Surrogate-model predictions

wurtzite aluminium nitride, As–Li defect pair (As_N–Li_Al); surrogate hybrid DFT (HSE06); binding energy (positive if they attract) (between neutral defects) 2.94 eV
diamond cubic elemental silicon (space group Fd-3m), substitutional Ca neighboring substitutional vanadium; ML-predicted hybrid DFT (HSE06); binding energy (positive if they attract) (Ca_Si(0) + vanadium_Si(+1) → Ca_Si–vanadium_Si(+1)) 1.22 eV